These calculated values have been blurred a little, so none is exact

approximate hybrid DFT (HSE06) run on theta-Al2O3 (C2/m), interstitial H next to interstitial H finished: transition level ε(+2/0) measured from the VBM = 3.5 eV
approximate hybrid DFT (HSE06) run on monoclinic hafnium dioxide (P2_1/c), Nb–Si complex (Nb_Hf–Si_Hf) finished: transition level ε(-1/-2) measured from the VBM = 4.79 eV
approximate hybrid DFT (HSE06) run on diamond cubic Si (Fd-3m), Sb on Si's site next to a vacancy of Si finished: transition level ε(0/-1) measured from the VBM = 0.56 eV
approximate hybrid DFT (HSE06) run on β-gallia, C–Si complex (C_O–Si_Ga) (remark: C_O–Si_Ga(+5) may not be converged) finished: transition level ε(+5/+1) measured from the VBM = 1.86 eV
approximate hybrid DFT (HSE06) run on C (Fd-3m), Al on C's site next to Mg on C's site finished: transition level ε(0/-1) measured from the VBM = 1.05 eV
approximate hybrid DFT (HSE06) run on hafnium zirconate (Pc), Al–La complex (Al_Hf–La_Hf), an ordered alloy (remark: the host may rearrange around Al_Hf–La_Hf(+1); the host may rearrange around Al_Hf–La_Hf(0)) finished: transition level ε(+1/0) measured from the VBM = 0.87 eV
approximate hybrid DFT (HSE06) run on β-Si3N4 (P63/m), Ge on Si's site next to Ti on Si's site (remark: Ge_Si–Ti_Si(-3) has rearranged away from the named sites; some electrons of Ge_Si–Ti_Si(-3) may be the host's own) finished: transition level ε(-1/-3) measured from the VBM = 5.03 eV
approximate hybrid DFT (HSE06) run on 4H-SiC (P63mc), F on C's site next to N on C's site (remark: F_C–N_C(+4) may not be converged) finished: transition level ε(+4/+2) measured from the VBM = 0.87 eV
approximate hybrid DFT (HSE06) run on monoclinic zirconium oxide, vacancy–H complex (V_O–H_i) (remark: the atom fills the vacancy) finished: transition level ε(+3/+1) measured from the VBM = 2.91 eV
approximate hybrid DFT (HSE06) run on hafnon (hafnium(IV) silicate), Al–Al complex (Al_Si–Al_Si) (remark: the host may rearrange around Al_Si–Al_Si(+2); the host may rearrange around Al_Si–Al_Si(+1)) finished: transition level ε(+2/+1) measured from the VBM = -0.02 eV
approximate hybrid DFT (HSE06) run on alpha-quartz GeO2 (P3121), vacancy of Ge next to interstitial H (remark: v_Ge–H_i(+1) can rearrange into a lower defect; v_Ge–H_i can rearrange into a lower defect) finished: transition level ε(+1/0) measured from the VBM = 2.35 eV